Estimated by a model fitted to DFT

surrogate HSE06 gives Na on Si's site next to interstitial Li in alpha-quartz SiO2 (P3221) a binding energy (positive if they attract) (Na_Si(0) + Li_i(+1) → Na_Si–Li_i(+1)) of 1.31 eV. estimated HSE06 gives the Si-on-C substitution and a single Si vacancy side by side in 4H-SiC (P63mc) a binding energy associated with Si_C(+1) + v_Si(0) + 2 h⁺ → Si_C–v_Si(+3) of 3.55 eV. ML-HSE06 gives the As_O-W_Hf complex in m-HfO2 a binding energy, neutral complex from neutral partners of 2.29 eV. ML-estimated HSE06 predicts that a silver atom occupying a gallium site paired with arsenic on the nitrogen site in wurtzite GaN has a binding energy of the pair in charge state +2 of 1.68 eV. estimated HSE06 predicts that an interstitial Li atom with the Ge-on-Zr substitution as its nearest neighbour in baddeleyite (ZrO2) has an energy lowering upon pairing, Ge_Zr(0) + Li_i(+1) → Ge_Zr–Li_i(+1) of 0.54 eV. ML-predicted HSE06 predicts that a nearest-neighbor pair of an extra, interstitial hydrogen atom and interstitial copper in diamond cubic Si has a binding energy evaluated at the conduction band's bottom of 1.18 eV. ML-estimated HSE06 predicts that a single F atom replacing O next to In substituting for Zr in Hf0.5Zr0.5O2 in hafnia's polar orthorhombic form, with Hf and Zr in alternate (001) planes has a binding energy for all-neutral constituents of 5.02 eV. ML-estimated HSE06 gives a complex of Nb on the Al site and a Zr atom occupying an Al site in sapphire (Al2O3) a pair binding energy (Nb_Al(-1) + Zr_Al(-1) → Nb_Al–Zr_Al(-2)) of 1.62 eV. ML-estimated HSE06 predicts that a nearest-neighbor pair of a H_i interstitial and substitutional germanium on the zinc sublattice in wurtzite ZnO has a binding energy (positive if they attract) (Ge_Zn(0) + H_i(+1) → Ge_Zn–H_i(+1)) of 0.57 eV. ML-HSE06 predicts that the first-neighbour pair formed by F substituting for O and the Cu-on-Ga substitution in beta-Ga2O3 has a binding energy for all-neutral constituents of 3.51 eV. estimated HSE06 gives the nearest-neighbour configuration of Y occupying one Mo site and Fe on the Mo sublattice in bulk 2H-MoS2 a pair binding energy for a Fermi level at the conduction band's bottom of 0.01 eV. ML-HSE06 predicts that La on Ge's site next to interstitial K in quartz-type GeO2 has a reaction energy gain for La_Ge(-1) + K_i(+1) → La_Ge–K_i(0) of 1.19 eV. estimated HSE06 predicts that niobium on the silicon site paired with zirconium in place of one oxygen atom in ZrSiO4 (I41/amd) has a complex binding energy for total charge -3 of 1.07 eV. ML-estimated HSE06 predicts that a single Si atom replacing P immediately neighbouring the N-on-P substitution in zinc-blende InP has a neutral complex dissociation energy of 0.08 eV. ML-predicted HSE06 gives Se in place of one N atom beside substitutional S on the N sublattice in wurtzite AlN (P63mc) a binding energy (positive if they attract) (S_N(0) + Se_N(0) → S_N–Se_N(0)) of 0.29 eV.